amorphous Hf₀.₆₆Ti₀.₁₉Y₀.₁₁Si₀.₀₄O₁.₉₄₅ / ML-r²SCAN+rVV10 (remark: a learned potential made the glass) / mass density ρ_m 7.81 g/cc
Ra₃Te₂O₉ in C2/m / ML-DFT (r2SCAN) / m_h* 3.7 m₀
sodium aluminum dioxide in R3̄m / ML-hybrid DFT (HSE06) / estimated band-gap energy 7.06 eV
Fm3̄m CoO(100)/P6₃/mmc MoSe₂(0001) interface / ML-r²SCAN+rVV10 with HSE06 band edges / barrier height for holes going from the film to the substrate -0.10 eV
Sn₁₅SiO₃₂ in P1, neutral V_O defect, oxygen-rich environment / ML-DFT (r2SCAN) / E_f 3.86 eV
U3PaSb4 in Fm-3m, (110) surface / ML-r²SCAN+rVV10 / workfunction 3.81 eV
Ca4BeHg3Bi3AsP4 in P1, Ca and Be on each other's sites, charge: 0 / ML-DFT (r2SCAN) / energy required to interchange two atoms on nearby lattice sites 1.48 eV
Hg₀.₃₇₅Cd₀.₆₂₅S/In₀.₅₆₂₅Al₀.₄₃₇₅As heterostructure, strained to InP (001) / ML-HSE06+SOC (remark: this method failed a lab check) / barrier height for holes going from the first layer to the second layer -0.80 eV
AgTa₀.₂₅Nb₀.₇₅O₃/AgNbO₃ heterostructure, strained to SrTiO₃ (001) / an ML model of a dielectric-dependent hybrid+SOC (remark: this method failed a lab check) / barrier height for electrons going from the first layer to the second layer -0.12 eV
Cu₄Ir₄Ru in R3̄m / ML-DFT (r2SCAN) / estimated band-gap energy 0.00 eV
antiferroelectric lead(II) zirconate, Mn_Zr defect / an ML model of the study of a defect (r²SCAN, against HSE06's band edges) (remark: further charges may be stable) / energy of formation of the defect with the Fermi energy at the gap centre, in the growth limit that favours it 0.40 eV
In₀.₁₂₅Ga₀.₈₇₅Sb/In₀.₆₂₅Ga₀.₃₇₅As₀.₈₁₂₅Sb₀.₁₈₇₅ heterostructure, strained to In₀.₃₇₅Al₀.₆₂₅As (001) / ML-HSE06+SOC (remark: this method failed a lab check) / barrier height for electrons going from the first layer to the second layer -0.73 eV